A fitted model's guesses for materials that may not exist (not simulated directly):

| Formula | Space group | Case | Theory | Remark | Result |
|---|---|---|---|---|---|
| NaInSe2(10-14) [R-3m]/SrCl2(110) [Fm-3m] interface | - | - | ML-r2SCAN+rVV10 with HSE06 band edges | - | band offset VBM(NaInSe2) − VBM(SrCl2) 2.09 eV |
| Tl2GeS4 | P21/c | - | ML-r2SCAN+rVV10 | without LO-TO splitting | highest optical phonon frequency at Γ 427 cm⁻¹ |
| Ti2Ge2Ir2Au | P-6 | - | ML-r2SCAN | - | predicted band gap 0.00 eV |
| amorphous Ta69Al14As11Sr6 oxide | - | - | an ML model of a learned potential | - | density (d) 5.87 g/cm³ |
| amorphous Al85In10Mg5 oxide | - | - | ML-r2SCAN+rVV10 | a learned potential made the glass | mass per unit volume 3.61 g/cm³ |
| LiTaO3(10−10) covered by Cd(0001) | - | - | ML-r2SCAN+rVV10 with HSE06 band edges | - | φBn 0.94 eV |
| Fe(100) [Im-3m]/ZrO2(101) [P42/nmc] Schottky contact, coincidence cell 3 | - | - | ML-r2SCAN+rVV10 with HSE06 band edges | this method failed a lab check | φBn 1.48 eV |
| β-Ga2O3(-201) with a LaTe overlayer | - | - | ML-r2SCAN with HSE06 band edges | this method failed a lab check | φBn -0.17 eV |
| amorphous B70Y19Si11 oxide | - | - | ML-r2SCAN | a learned potential made the glass | total dielectric constant (electronic + ionic) 6.51 |
| Ba4Ni3 | I-43d | (100) surface | ML-RPBE | - | RPBE ΔE_ads(*N) -0.69 eV |
| amorphous Ge37Sb19S24Se20 | - | - | ML-r2SCAN | a learned potential made the glass | total dielectric constant (electronic + ionic) 20.9 |
| P63/mmc NiAs(10-10) on Imma MgB7(011) | - | - | ML-r2SCAN+rVV10 | this method failed a lab check | interfacial work of separation 2.14 J/m^2 |